Crystal & Symmetry & System & Theory & Remark & Result \\
\hline
Cu2MgCr4S8 & R-3m & Sb on S's site, in the growth that favours it most & ML-r²SCAN with HSE06 band edges & further charges may be stable & formation energy with Fermi level in mid gap 2.03 eV \\
lithium barium indium oxide (LiBaInO3) & P2_1/m & - & ML-HSE06 & - & formation energy -2.06 eV per atom \\